All results below come from a machine-learned surrogate that estimates what the named method would give; none is a calculation or measurement. Some random noise has been added.

For an interstitial Ti atom bound to the vacancy-centred N3V cluster in diamond cubic silicon (Fd3̄m), estimated HSE06 hybrid DFT gives the interstitial trapping energy (energy before capture minus energy after, neutral charge states throughout) as about 1.80 eV.
Estimated r2SCAN meta-GGA predicts the segregation energy per atom (most stable interface position minus a position inside the semiconductor) for Al on the Si sublattice in the interfacial region of NbSi<sub>2</sub>/SiGe(110) (remark: an idealized interface) to be -1.0 eV.
Applied to CuAu(101) deposited over S at a dose of 1.2e15 cm^-2 on Hf-terminated aluminium diboride-structured HfB<sub>2</sub>(0001) (remark: not checked against measurements), estimated r2SCAN meta-GGA gives the work of separation (relaxed, with the impurity staying on whichever surface gives the lower energy) as 0.61 J m-2.
The relaxed interfacial work of separation for the K(110)/rock salt-structured MgO(110) interface with S at an areal density of 7.1 nm^-2 (remark: this method failed a lab check: a work of adhesion's change between two substrates), according to estimated r2SCAN+rVV10, is 0.4 J m-2.
The predicted work of separation (relaxed, with the impurity staying on whichever surface gives the lower energy) for wurtzite-structured ZnO(10-10) coated with Sb(0001), with 10.9 Cr atoms per square nanometre at the boundary (remark: this method failed a lab check: a work of adhesion's change between two substrates), using estimated r2SCAN+rVV10, is about 1.3 J m-2.
Evaluating the minimum segregation energy (interface minus semiconductor interior, at the most favourable site) for the N-on-Ge substitution at the plane of contact between Os (hcp) and Ge(100) (remark: an idealized interface) with estimated r2SCAN meta-GGA gives -2.22 eV.
The estimated r2SCAN meta-GGA result for the impurity-modified work of separation of Co(0001) bonded to SrO-terminated cubic perovskite-structured SrTiO<sub>3</sub>(001) with C at 1/4 monolayer coverage in between (remark: not checked against measurements) is 1.42 J m-2.
In the estimated r2SCAN meta-GGA description of Zn substituting for Si in the interfacial region of amorphous Al<sub>2</sub>Hf<sub>2</sub>O<sub>7</sub>/Si(100) (remark: an idealized interface; a learned potential made the glass), the bulk-to-interface transfer energy (dopant energy at the best interface site minus that in the semiconductor) is -0.1 eV.
Property: relaxed adhesion energy (work per area to split the interface, minimized over which surface keeps the impurity); system: Pt(111) bonded to fluorite-structured CeO<sub>2</sub>(111) with H at a coverage of 0.38 ML in between (remark: not checked against measurements); estimated r2SCAN meta-GGA value: 0.73 J m-2.
Q: What is the estimated r2SCAN+rVV10 impurity-modified work of separation for the Sn(100)/FeB-structured TiSi(210) interface with S at 1.12 monolayer coverage (remark: this method has passed no lab check, and failed one on pairs that react)? A: 0.9 J m-2.
If you need the solute segregation energy (energy with the dopant at its preferred interface site less that with it in the semiconductor) for the Ga_Si substitutional defect at the IrSi (MnP type)/SiGe(110) interface (remark: an idealized interface), estimated r2SCAN meta-GGA gives -0.27 eV.
The binding energy (positive if they attract) (between neutral defects) that estimated HSE06 hybrid DFT assigns to Ni_Ge–F_Si in zinc-blende Si0.5Ge0.5 (ordered alloy structure) is 1.7 eV.
For a complex of Sb at the O position and an Ag interstitial (Sb_O–Ag_i) in ordered Hf0.5Zr0.5O2 (Pc, ordered alloy), estimated HSE06 hybrid DFT gives the pairing energy (positive means attraction) for neutral pair from neutral constituents as 3.4 eV.
Within the estimated r2SCAN meta-GGA approximation, the interfacial segregation energy for the Cu<sub>3</sub>Se<sub>2</sub>/Si(110) interface with N on a host lattice site (remark: an idealized interface) takes the value -2.88 eV.
According to estimated HSE06 hybrid DFT, the binding energy E_b (> 0 is attractive) for neutral pair from neutral constituents for the O vacancy neighboring H in an interstitial position in rutile TiO₂ equals about 0.42 eV.
